Estimates for ideal, clean interfaces

When P63/mmc Ru(10-10) on Fdd2 PtF4(110) is calculated with estimated r2SCAN+rVV10 (remark: this method failed a lab check: work of separation), the work of separation W_sep is 2.35 J m-2.

When the rutile-type RuO2 (110)/Mg (0001) interface is calculated with estimated r2SCAN+rVV10 (remark: this method has passed no lab check, and failed one on pairs that react), the work of separation W_sep is 3.27 J m-2.

We ran estimated r2SCAN+rVV10 on Pbam PbZrO3 (100) with a F-43m NbFeSb (110) overlayer and found that its work of separation W_sep is 1.09 J m-2.

We ran estimated r2SCAN+rVV10 on P2/c ScTaO4(110) on R-3c Ga2O3(01-12) and found that its work of separation W_sep is 1.36 J m-2.

We ran estimated r2SCAN+rVV10 on Pnma LaFeO3 (100) with a Pm-3m Fe4N (110) overlayer (remark: this method failed a lab check: work of separation) and found that its work of separation W_sep is 2.16 J m-2.

We ran estimated r2SCAN+rVV10 on Fm-3m Pd (100) with a Pnma Nb2C (201) overlayer and found that its work of separation W_sep is 4.5 J m-2.

We ran estimated r2SCAN+rVV10 on P41212 SiO2 (101) with a Pm-3m Ti3AlN (111) overlayer (remark: this method failed a lab check: work of separation) and found that its work of separation W_sep is 2.94 J m-2.

We ran estimated r2SCAN+rVV10 on Pm-3m CoAl(100) on Pm-3m YPt3(100) and found that its work of separation W_sep is 5.88 J m-2.